Neural-network predictions for real and hypothetical materials

compound	symmetry	case	functional	remark	defect formation energy for a midgap Fermi level, minimized over the allowed atomic chemical potentials [eV]
ZnScAsSe	R3m	Al on Sc's site	an ML model of the study of a defect (r2SCAN, against HSE06's band edges)	further charges may be stable	0.51